Machine-learning estimates, not calculations

- P6₃22 Ni₃N(0001) deposited on Pnma MoO₃(100): surrogate r2SCAN+rVV10 (remark: this method failed a lab check: work of separation) ideal work of separation 1.4 J m⁻²
- Pnma IrGe(001) deposited on Fddd Ag₂SO₄(111): surrogate r2SCAN+rVV10 (remark: this method failed a lab check: work of separation) ideal work of separation 1.4 J m⁻²
- P6₃/mmc Er(0001) deposited on P6₃22 Ni₃N(112̄1): surrogate r2SCAN+rVV10 ideal work of separation 4.3 J m⁻²
- Fm-3m PtIn2(111) on P-421m BaTe3(100): surrogate r2SCAN+rVV10 (remark: this method failed a lab check: work of separation) ideal work of separation 1.2 J m⁻²
- P-3m1 Co2AlSi2(01-11) on Fd-3m SrPd2(111): surrogate r2SCAN+rVV10 ideal work of separation 2.1 J m⁻²
- P6̄m2 MoP(101̄0) deposited on P2₁/m HfSe₃(001): surrogate r2SCAN+rVV10 (remark: this method failed a lab check: work of separation) ideal work of separation 0.5 J m⁻²
- Ibam V₆Si₅(110) deposited on C2/m Hf₂Te(001): surrogate r2SCAN+rVV10 ideal work of separation 1.7 J m⁻²
- Fm3̄m PrH₂(111) deposited on Pnma LaYO₃(110): surrogate r2SCAN+rVV10 (remark: this method failed a lab check: work of separation) ideal work of separation 1 J m⁻²